Machine-learning estimates

Compound; Method; Specific interfacial energy [J m-2]
Hf₃Rh₅ on top of SiGe (110); ML-r2SCAN; 0.33
ErZn₁₂ on top of GaN (0001); ML-r2SCAN; 1.23
Be on top of 6H-SiC (0001̄); ML-r2SCAN; 2.06
BaGe on top of In₂AsP (001); ML-r2SCAN; -0.56
Y on AlN(10-10); ML-r2SCAN; 0.43
Rh₂Sn on top of 6H-SiC (0001); ML-r2SCAN; 0.75
Pd₂B on top of CdSe (0001); ML-r2SCAN; 0.69
HfRh on top of InAlAs₂ (001); ML-r2SCAN; 0.45